{"formula": "GeMn3", "sg": "P-4m2", "case": "Ge and Mn on each other's sites, charge: 0", "xc": "ML-DFT (r2SCAN)", "energy to exchange two nearby atoms [eV]": 1.17}
{"formula": "BiCu5Mg4Sn2", "sg": "P-31m, #162", "xc": "ML-DFT (r2SCAN)", "predicted band gap [eV]": 0.00}